Compound; Symmetry; Case; Theory; Remark; Result
melilite-type Be2Gd2GeO7; -; temperature: 300; ML-DFT-r2SCAN; -; isotopically pure average lattice thermal conductivity at 300 K (r2SCAN, BTE) 6 W/mK
SrCaSi; Pnma; V on Ca's site; ML-r2SCAN with HSE06 band edges; further charges may be stable; E(0/1+) - E_VBM 0.4 eV